Machine-learning estimates, not calculations

formula  space group  case  method  remark  result
rock-salt TaC  Fm3̄m  vacancy-mediated rhenium diffusion on the tantalum sublattice  ML-estimated r2SCAN meta-GGA  -  migration barrier 4.76 eV
diamond cubic Si  Fd-3m  interstitial Co next to interstitial Cu  surrogate HSE06 hybrid DFT  -  binding energy (positive if they attract) (Co_i(+1) + Cu_i(0) → Co_i–Cu_i(+1)) 0.29 eV
diamond-cubic Ge  Fd3̄m  Na_Ge–P_Ge pair  surrogate HSE06 hybrid DFT  -  binding energy (positive if they attract) (Na_Ge(-1) + P_Ge(+1) → Na_Ge–P_Ge(0)) 1.16 eV
zinc-blende SiGe  F-43m  F on Si's site next to interstitial O, an ordered alloy  ML-estimated HSE06 hybrid DFT  shallow levels aren't counted  transition level below conduction band (0/-1) 0.36 eV
w-AlN  -  Hf_Al–Nb_Al pair  ML-estimated HSE06 hybrid DFT  shallow levels aren't counted  transition level above valence band (+3/+2) 2.28 eV
TiN  Fm-3m  Ag migration by the vacancy mechanism, rock-salt, on N's site, paired with a vacancy of N  surrogate r2SCAN meta-GGA  -  migration barrier 3.42 eV
monoclinic HfO₂  -  V_Hf–Oᵢ pair  surrogate HSE06 hybrid DFT  -  binding energy (positive if they attract) (v_Hf(-4) + O_i(-2) → v_Hf–O_i(-6)) -0.61 eV
zircon-type HfSiO₄  -  Y_Si–Hᵢ pair  ML-predicted HSE06 hybrid DFT  -  binding energy (positive if they attract) (Y_Si(0) + H_i(+1) → Y_Si–H_i(+1)) 0.63 eV
Cu2O  Pn-3m  Nb on Cu's site next to a vacancy of Cu  ML-predicted HSE06 hybrid DFT  -  binding energy (positive if they attract) (between neutral defects) 2.23 eV
zinc-blende AlAs  F4̄3m  C_Al–Cl_As pair  surrogate HSE06 hybrid DFT  shallow levels aren't counted  transition level above valence band (+1/0) 1.52 eV
diamond (C)  -  V_C–Mnᵢ pair  ML-estimated HSE06 hybrid DFT  -  binding energy (positive if they attract) (v_C(-2) + Mn_i(0) → v_C–Mn_i(-2)) 7.78 eV
theta-Al₂O₃  C2/m  As_Al–Cl_O pair  estimated HSE06 hybrid DFT  -  binding energy (positive if they attract) (Fermi level at mid-gap) 0.61 eV
InGaZnO4  P2/m  F on O's site next to Mg on Ga's site, an ordered alloy  ML-estimated HSE06 hybrid DFT  -  binding energy (positive if they attract) (Fermi level at the valence band's top) 0.29 eV
bixbyite In₂O₃  Ia3̄  chlorine interstitial migration, triply positive  ML-estimated r2SCAN meta-GGA  -  migration barrier 1.69 eV
α-quartz GeO2  P3121  Al on Ge's site next to Na on Ge's site  surrogate HSE06 hybrid DFT  shallow levels aren't counted  transition level above valence band (-3/-4) 4.5 eV
β-Si3N4  P63/m  B on Si's site next to interstitial Fe  ML-predicted HSE06 hybrid DFT  -  binding energy (positive if they attract) (Fermi level at the conduction band's bottom) -0.41 eV
3C-SiC  F4̄3m  gold interstitial migration, singly negative  ML-predicted r2SCAN meta-GGA  -  migration barrier 1.81 eV
monoclinic ZrO2  P21/c  interstitial F next to interstitial Li  ML-HSE06 hybrid DFT  -  binding energy (positive if they attract) (Fermi level at mid-gap) 0.65 eV
zinc-blende BN  -  Coᵢ–Fᵢ pair  estimated HSE06 hybrid DFT  -  binding energy (positive if they attract) (between neutral defects) 4.94 eV
rutile TiO₂  P4₂/mnm  Al_Ti–Cuᵢ pair  ML-predicted HSE06 hybrid DFT  -  binding energy (positive if they attract) (between neutral defects) 3.13 eV
zinc-blende CdTe  F4̄3m  phosphorus interstitial migration, triply positive  ML-estimated HSE06 hybrid DFT  -  migration barrier 1.04 eV
wurtzite BeO  -  Ti_Be–Nᵢ pair  ML-estimated HSE06 hybrid DFT  shallow levels aren't counted  transition level above valence band (-1/-2) 7.42 eV
ZB InP  -  Ca_In–Kᵢ pair  ML-estimated HSE06 hybrid DFT  -  binding energy (positive if they attract) (between neutral defects) 1.79 eV
HfZrO₄  Pc  As_O–Na_Hf pair, ordered alloy structure  ML-HSE06 hybrid DFT  shallow levels aren't counted  transition level above valence band (-2/-4) 3.31 eV
wurtzite ZnO  P6₃mc  Ta_Zn–Y_Zn pair  ML-predicted HSE06 hybrid DFT  -  binding energy (positive if they attract) (Fermi level at the conduction band's bottom) -0.3 eV
tungstenite (WS₂)  P6₃/mmc  Se_S–Crᵢ pair  ML-estimated HSE06 hybrid DFT  shallow levels aren't counted  transition level above valence band (+2/+1) 0.62 eV
α-quartz SiO₂  -  Al_Si–N_O pair  ML-HSE06 hybrid DFT  shallow levels aren't counted  transition level above valence band (+2/+1) 0.9 eV
wurtzite GaN  P6₃mc  Fe_Ga–Coᵢ pair  estimated HSE06 hybrid DFT  -  binding energy (positive if they attract) (between neutral defects) 1.52 eV
InGaAs2  P-4m2  Al migration by the interstitial mechanism, ordered zinc-blende, charge +1  estimated HSE06 hybrid DFT  -  migration barrier 0.94 eV
periclase (MgO)  -  Sc_Mg–Beᵢ pair  ML-predicted HSE06 hybrid DFT  -  binding energy (positive if they attract) (between neutral defects) 0.72 eV
bixbyite Sc₂O₃  Ia3̄  antimony interstitial migration, net charge +5  surrogate r2SCAN meta-GGA  -  migration barrier 2.5 eV
monoclinic Ga₂O₃  -  Mo_Ga–N_O pair  ML-predicted HSE06 hybrid DFT  -  binding energy (positive if they attract) (Mo_Ga(0) + N_O(-1) → Mo_Ga–N_O(-1)) 0.08 eV